# Output of a DFT surrogate for materials that may not exist (not simulated directly)

* Zn3GaAlTe6 (R3, No. 146), V_Zn defect: ML-DD-RSH-CAM (remark: further charges may be stable) transition level above valence band (0/-1) 0.55 eV